Approximate values from a learned model:

[ML-r2SCAN+rVV10] monolayer PtS2/Pd (100): unrelaxed W_sep = 1.88 J/m^2
[ML-r2SCAN+rVV10] monolayer MoSSe (S side down) on HfN(100): unrelaxed W_sep = 1.66 J/m^2
[ML-r2SCAN+rVV10] monolayer ZrSe2/Fe (100): unrelaxed W_sep = 1.62 J/m^2
[ML-r2SCAN+rVV10] monolayer ZrSe2/TiC (100): unrelaxed W_sep = 0.54 J/m^2
[ML-r2SCAN+rVV10] monolayer phosphorene/Al (100): unrelaxed W_sep = 0.70 J/m^2
[ML-r2SCAN+rVV10] monolayer PtTe2/graphite: unrelaxed W_sep = 0.28 J/m^2
[ML-r2SCAN+rVV10] monolayer h-BN on Ir(100): unrelaxed W_sep = 0.50 J/m^2
[ML-r2SCAN+rVV10] monolayer arsenene/Ta (100): unrelaxed W_sep = 5.62 J/m^2